Estimates, from a fitted model

Columns: ML-estimated thermal conductivity κ [W/(m K)]; ML-estimated Debye temperature [kelvins]; ML-estimated nanoindentation hardness [gigapascals]
Ba2 Cu2 La2 O11 Ti2 = 3.03 426 7.3
zirconium nickel germanide ZrNiGe (space group #216) = 7.4 447 7.5
cadmium zinc selenide Cd0.52Zn0.48Se = 3.52 218 1.15
TmBr3 = 1.31 139 0.67
Ca1 H4 O6 Se1 = 1.37 357 1.59
MgTi3 = 11.1 421 2.40
ytterbium zinc carbide YbZn2C2 = 5.9 389 7.8
erbium silver oxide ErAgO2 = 5.8 271 4.86
LiY0.11Lu0.89F4 = 4.01 363 2.54
H4 Nb1 O7 P1 = 1.96 387 3.49
AuNiSn intermetallic = 41.4 233 3.05
tantalum copper oxide Ta2CuO6 (space group #136) = 4.91 444 8.9
F1 Mo3 Se4 = 3.07 224 3.83
Yb2Er2Tm2Ge6O21 = 3.44 428 9.5
potassium beryllium phosphide KBeP = 11.7 440 3.85
Ag1 Ge1 Mg6 O10 Sm1 = 2.49 527 9.1
K2 Sb3 Se6 Tl1 = 0.61 153 0.59
Ta0.3P0.7C = 23.0 512 16.2
calcium tantalum oxide Ca4Ta2O9 = 3.70 463 7.2
barium indium selenide BaIn4Se7 = 0.56 185 2.21
Na2PtS2 = 1.92 230 1.89
Bi2Sc3B2Br21 = 0.53 126 1.00
Ga1 Li2 Na1 O8 P2 = 1.89 509 5.0
Nd2Co7As4 = 4.46 343 7.1